A fitted model's guesses for known or invented materials (not first-principles results)

| Formula | Space group | Case | Theory | Remark | Result |
|---|---|---|---|---|---|
| orthorhombic BaAu2P4(001)/hexagonal WSe2(0001) heterostructure | - | - | ML-r2SCAN+rVV10 with HSE06 band edges | - | VBM of BaAu2P4 relative to WSe2 0.18 eV |
| I41/amd Mg2NF(101) on P63mc ZnO(10-10) | - | - | ML-r2SCAN+rVV10 with HSE06 band edges | - | VBM of Mg2NF relative to ZnO 0.97 eV |
| RbBaScF6 | Cc | - | ML-r2SCAN+U | - | bulk modulus B 42.7 GPa |
| InCr5Se8 | Cm | - | ML-r2SCAN | without LO-TO splitting | highest-frequency Γ mode without LO–TO splitting 289 cm^-1 |
| LiHgGa3Si3O12 | P63 | - | ML-r2SCAN | - | estimated band-gap energy 3.06 eV |
| tetragonal MgF2(110) on a monoclinic Te2O5(001) substrate, lattice match 2 | - | - | ML-r2SCAN+rVV10 | this method failed a lab check | work of interfacial separation 0.71 J m-2 |
| Cs2Rb(CO3)2 | R-3m | - | ML-r2SCAN | - | Drude plasma frequency 0.56 eV |
| Mg13Cu3Ni12Se8O44 | P-1 | - | ML-r2SCAN+U | - | mean linear CTE at 300 K 8.1 ×10⁻⁶ K⁻¹ |
| Co2SrRuO6 | P21/c | neutral V_O, O-rich | ML-r2SCAN | - | formation energy E_f 3.18 eV |
| Tb2Ru3P5 | Ibam | - | ML-r2SCAN | - | bulk modulus B 159 GPa |
| amorphous Hf0.63Ta0.17Zr0.17Pb0.03O2.06 | - | - | ML-r2SCAN+rVV10 | a learned potential made the glass | formation energy E_f -3.55 eV/atom |
| L10 MnPt(110)/monoclinic ZrSe3(001) | - | - | ML-r2SCAN+rVV10 with HSE06 band edges | this method failed a lab check | barrier height Φ_Bn 0.09 eV |
| monolayer WSSe (S side down) on Al(110) | - | - | ML-r2SCAN+rVV10 with HSE06 band edges | this method failed a lab check | barrier height Φ_Bn 0.31 eV |
| Cu(001) on BaWO4(101) (scheelite structure) | - | - | ML-r2SCAN+rVV10 with HSE06 band edges | - | barrier height Φ_Bn 2.44 eV |
| NaCuF2 | R-3m | - | ML-HSE06 | - | electronic dielectric constant 2.25 |
| GaAs0.5P0.5/AlSb on GaAs(110) | - | - | ML-HSE06 + spin-orbit coupling | this method failed a lab check | CBM of AlSb relative to GaAs0.5P0.5 -0.36 eV |